Surrogate-model predictions

formula; functional; work of separation per unit area [J m⁻²]
copper monotelluride (001) on top of LaCd (100); ML-r2SCAN+rVV10; 1.82